A fitted model's guesses for real and hypothetical materials (not simulated directly)

| Formula | Symmetry | Functional | L* |
|---|---|---|---|
| Sc6Au5 | Immm | ML-r²SCAN | 69 |
| NbV3SnSN2 | Cmm2 | ML-r²SCAN | 79 |
| Ta8Cu15Ir5Pd4 | P-42_1m | ML-r²SCAN | 79 |
| W2GaSi | P4mm | ML-r²SCAN | 76 |
| ordered NiGe0.5Si0.5 | Pmn2_1 | ML-r²SCAN | 78 |
| WTePt6 | P4/mmm | ML-r²SCAN | 81 |
| Hf4InC2 | Cmcm | ML-r²SCAN | 71 |
| HfB12 | Fm-3m | ML-r²SCAN | 59 |
| Yb4Mn3CrIn4Au12 | Imm2 | ML-r²SCAN | 83 |
| ThGaAs | P-62m | ML-r²SCAN | 75 |
| La3YZn2Pd12 | P2/m | ML-r²SCAN | 77 |
| MgPtCuZn | I-4m2 | ML-r²SCAN | 86 |
| Li6Zr2Sc3Te9S | Fmmm | ML-r²SCAN | 62 |
| PdAu4Ga | Imma | ML-r²SCAN | 83 |
| Ba2AgZn7 | P4mm | ML-r²SCAN | 87 |
| Ir4Pt3Cu2 | C2/m | ML-r²SCAN | 89 |